Surrogate-model predictions

monoclinic ZrO2 [#14], Cd_Zr–Ga_Zr pair | ML-estimated HSE | complex binding energy (energy released on pairing) for neutral pair from neutral constituents: 1.05 eV
Ge-I, B_Ge–Cr_i pair | ML-HSE | complex binding energy (energy released on pairing) for B_Ge⁻¹ + Cr_i⁺² ⇌ (B_Ge-Cr_i)⁺¹: 0.63 eV
monoclinic HfO2 [P21/c], La on Hf's site next to a vacancy of Hf | ML-predicted HSE | complex binding energy (energy released on pairing) for La_Hf⁻¹ + v_Hf⁰ ⇌ (La_Hf-v_Hf)⁻¹: 0.97 eV
wurtzite BeO [#186], Te_O–W_Be pair | ML-predicted HSE | complex binding energy (energy released on pairing) for Te_O⁰ + W_Be⁻³ ⇌ (Te_O-W_Be)⁻³: 1.8 eV
ZnTe [#216], Se_Te–H_i pair | surrogate HSE | complex binding energy (energy released on pairing) for Se_Te⁰ + H_i⁻¹ ⇌ (Se_Te-H_i)⁻¹: 0.35 eV
4H-SiC [P63mc], Cu on Si's site next to interstitial Be | ML-estimated HSE | complex binding energy (energy released on pairing) for Cu_Si⁻¹ + Be_i⁺² ⇌ (Cu_Si-Be_i)⁺¹: 2.22 eV
diamond cubic Si [#227], Be_Si–Co_i pair | ML-estimated HSE | complex binding energy (energy released on pairing) for Fermi energy at the valence band edge: 1.15 eV
β-Si3N4 [#176], Be_Si–Sn_Si pair | surrogate HSE | complex binding energy (energy released on pairing) for Fermi energy at the valence band edge: 0.45 eV